Machine-learning estimates, not calculations

With ML-estimated hybrid DFT (HSE06), we obtain for a complex of S at a substitutional site and vanadium at a substitutional site in diamond cubic Si (Fd-3m) (remark: shallow levels aren't counted) a (+/0) donor level above the valence band of 0.95 eV.
With ML-estimated hybrid DFT (HSE06), we obtain for interstitial Li next to interstitial Mn in zinc-blende InP (F-43m) (remark: shallow levels aren't counted) a (2+/+) double donor level above the valence band of 0.74 eV.
Calculations on a complex of As at a substitutional site and Pt at a substitutional site in diamond-cubic Ge (Fd-3m) with ML-estimated hybrid DFT (HSE06) yield a pairing energy for neutral defects (energy released on pairing) of 0.92 eV.
Calculations on a complex of a Mn atom occupying a Ga lattice site and a Na atom occupying a Ga lattice site in hexagonal GaN with surrogate hybrid DFT (HSE06) yield a pairing energy for Mn_Ga• + Na_Ga× → (Mn_Ga–Na_Ga)• (energy released on pairing) of 1.35 eV.